Estimates, from a fitted model

Columns: ML-estimated heat conductivity [W/(cm K)]; ML-estimated elastic modulus E [GPa]; ML-estimated Debye temperature [K]; ML-estimated volume per atom [Å³/atom]
Ce₄Co₄Cl = 0.0164, 54, 190, 21
CaTiSe3 = 0.0077, 63, 240, 23
La3Nb0.15Ta0.85O7 (Fm-3m) = 0.0122, 173, 400, 15.1
NaSmTi₂O₆ = 0.0190, 226, 570, 11.6
ZrReSn = 0.076, 225, 320, 18.9
BeGeAs₂ = 0.371, 128, 410, 19.6
Fe₁₁Pt₃ = 0.326, 160, 320, 13.2
Hf₀.₉₄Y₀.₀₆O₁.₉₂₆ = 0.0462, 250, 460, 11.5
Li₀.₆Sn₂As₁.₅Sb₀.₅ = 0.0200, 55, 220, 26
Mg₂Ge₀.₃₈Si₀.₆₂ = 0.0400, 107, 530, 21
Mn₃Sb₂ = 0.0277, 64, 230, 19.6
MnPdP = 0.062, 126, 270, 14.5
Al₅AgS₈ = 0.0233, 62, 340, 21
MnIO₃ = 0.0178, 68, 280, 14.8
Y₆WS₁₂ = 0.0152, 89, 310, 22
Rb6CoTe4 = 0.0076, 17.9, 120, 42
BaTi₃O₇ = 0.0169, 175, 510, 12.5
tetragonal SrClPbSbO₃ (#129) = 0.0110, 47.8, 210, 19.9
SrP2H4RhI11 = 0.0064, 14.4, 120, 33
KNaO = 0.0267, 51, 370, 17.1
GaHF₂ = 0.0214, 19.7, 220, 13.5
Mg3Al2Si3Se12 = 0.0113, 53, 250, 24
monoclinic Rb₃Nb₃Te₁₁ (#14) = 0.0139, 26.7, 140, 34
Gd₃FeO₆ = 0.0356, 162, 400, 13.8